compound & space group & system & method & remark & result \\
\hline
(Ta2O5)0.361(SiO2)0.361(Al2O3)0.148(Sc2O3)0.131 glass & - & - & an ML model of a learned potential & - & volumetric mass density 5.0 g/cm3 \\
GaN/amorphous Sr0.8Al0.2O0.8N0.2 interface & - & - & ML-r²SCAN with hybrid band edges & a learned potential made the glass; this method failed a lab check & electron injection barrier 0.6 eV \\
NbC (100)/MoSi2N4 monolayer & - & - & ML-r²SCAN+rVV10 & - & work of adhesion W_adh for rigid separation 0.5 J m-2 \\
triclinic C12H12N2O4 & P-1, No. 2 & - & ML-r²SCAN+rVV10 & - & hole effective mass 7 mₑ \\
tetragonal ordered Sr0.8Ca0.2Se & I4/mmm, No. 139 & - & ML-r²SCAN+rVV10 & - & hole effective mass 0.8 mₑ \\
orthorhombic Sr4GeTe2 (041) surface & Pbam, No. 55 & from the bulk band edges & ML-r2SCAN & - & IP 2.9 eV \\
monoclinic Cs2MoO2S2 & C2/c, No. 15 & - & ML-r²SCAN+rVV10 & without LO-TO splitting & highest optical phonon frequency at Γ 886 cm-1 \\
tetragonal GeO2 (100) covered by cubic CdS (110), coincidence cell 3 & - & - & ML-r²SCAN+rVV10 & this method failed a lab check & interface separation energy 0.4 J m-2 \\
orthorhombic Cs15Mn6Bi10Au9 (010) surface & Cmmm, No. 65 & - & ML-r2SCAN & - & IP 2.1 eV \\
Al0.4375Ga0.5625As0.5P0.5/GaAs0.0625P0.875Sb0.0625 on GaP(110) & - & - & ML-HSE06 + spin-orbit coupling & this method failed a lab check & hole barrier from the first layer into the second layer -0.2 eV \\
tetragonal LiNiMn2 & P4/mmm, No. 123 & - & ML-r²SCAN+rVV10 & - & B_0 79 GPa \\
tetragonal Rh4GePt & P4/mmm, No. 123 & - & ML-PBEsol & - & predicted band gap E_g 0.0 eV \\
triclinic Ca23InPaW7O48 (001) surface & P-1, No. 2 & - & ML-r2SCAN & - & IP 4.8 eV \\
AlGaAs2 (110) contacted by TiCr2 & - & - & ML-r2SCAN & - & interfacial energy per unit area (γ_int) 0.6 J m-2 \\
LiPbO(AsO4) & P-1 & - & ML-r²SCAN+U+rVV10 & - & shear modulus G 34 GPa \\
Ga19N54H27 glass (at.%, density 2.031 g/cm³) & - & - & ML-r²SCAN+rVV10 & a learned potential made the glass & elastic modulus 99 GPa \\
Si0.5625Ge0.4375/Si0.96875Sn0.03125 heterojunction, (001) orientation, at the in-plane lattice constant of Si0.375Ge0.625 & - & - & ML-HSE06 + spin-orbit coupling & this method failed a lab check & hole barrier from the first layer into the second layer 0.2 eV \\
Al0.125Ga0.875N/Mg0.0625Cd0.0625Zn0.875O on GaN(0001) & - & - & ML-HSE06 + spin-orbit coupling & this method failed a lab check & electron barrier from the first layer into the second layer -0.6 eV \\
monoclinic MgCoMnO4 & P2/m, No. 10 & - & ML-r²SCAN+U and HSE06 & - & ε_s 11 \\
glassy Fe52Ta11B37 (at.%) & - & - & ML-r2SCAN & a learned potential made the glass & formation energy per atom -0.1 eV/atom \\
monolayer Bi2Te3 on CuZn(110) & - & - & ML-r²SCAN+rVV10 with HSE06 band edges & this method failed a lab check & electron Schottky barrier -0.8 eV \\
amorphous P37B63 at 2.471 g/cm³ & - & - & ML-r²SCAN+rVV10 & a learned potential made the glass & formation energy per atom 0.1 eV/atom \\
cubic Si3B3O9N & P2_13, No. 198 & - & ML-r²SCAN+rVV10 & - & shear modulus G 25 GPa \\
Ba2NiNb2O8 & C2/c & - & ML-r²SCAN+U & - & shear modulus G 38 GPa \\